At the ML-r2SCAN+rVV10 level, S₁₁H₅F₄NO (space group P1̄, No. 2) shows a formation energy of -0.62 eV/atom. At the ML-r²SCAN level, the (110) face of Cd₃MoP₄ (cadmium molybdenum phosphide) (space group P4̄3m, No. 215) shows a surface energy of 0.61 J/m2. According to ML-r²SCAN, Gd/Li site exchange in LiGdO₂ (lithium gadolinium oxide) (space group P2₁/c, No. 14) (charge: 0) has an energy to exchange two nearby atoms of 2.00 eV. At the ML-r²SCAN level, the (202̄1) face of Ti₂InN (titanium indium nitride) (space group P6₃/mmc, No. 194) shows a work function of 3.88 eV. According to ML-r2SCAN+rVV10, Zr₃AsO (space group I4/mmm, No. 139) has a shear modulus of 61 GPa. At the ML-r²SCAN level, CuAg₇PtAu₇ intermetallic (space group Pmm2, No. 25) shows an estimated band gap of 0.00 eV. At the ML-r²SCAN level, RbDyHgTe3 (space group Cmcm) (at 300 K) shows an isotopically pure lattice thermal conductivity of 0.65 W/(m K). At the ML-r²SCAN level, a-(SiO₂)₀.₆₁₆(Na₂O)₀.₁₆₃(ZrO₂)₀.₂₂₁ (remark: a learned potential made the glass) shows a static dielectric constant of 7.41. At the ML-r2SCAN+rVV10 with HSE06 band edges level, a film of Al (001) on AlF₃ (011̄2) shows an electron barrier of 1.79 eV. According to ML-r²SCAN, Tl₃In₃Cu₁₈Pd intermetallic (space group P2₁, No. 4) has a formation energy of 0.03 eV/atom. According to ML-r²SCAN, amorphous Co62Zr33Cr5 (remark: a learned potential made the glass; the modulus is about 15% above a fully relaxed glass's) has a Young's modulus of 112 GPa. According to ML-r2SCAN+rVV10, LiAgZnIn₂Se₅ (space group C222, No. 21) has a bulk modulus of 49.9 GPa. According to ML-DD-RSH-CAM, the Sb(Sn) defect in Ca₅Sn₂As₆ (calcium tin arsenide) (space group Pbam, No. 55) (remark: further charges may be stable) has a transition level above valence band (+1/0) of 0.62 eV. According to an ML model of a dielectric-dependent hybrid + spin-orbit coupling, LaₓY₁₋ₓScO₃ (x = 0.5)/K₀.₅Ag₀.₅Nb₀.₇₅Sb₀.₂₅O₃ on a (001) K₀.₅Ag₀.₅TaO₃ substrate (remark: this method failed a lab check) has a hole barrier from the first layer into the second of -0.16 eV. According to ML-r²SCAN, the (0001) face of Zr₂Fe₃Rh intermetallic (space group P6₃/mmc, No. 194) has a work function of 3.36 eV. At the ML-r2SCAN on a learned potential's paths level, barium vacancy (Vac(Ba)) diffusion in BaMn₂PN (space group Cmcm, No. 63) (ion charge: 2, path: the easiest) shows a migration barrier of 1.30 eV.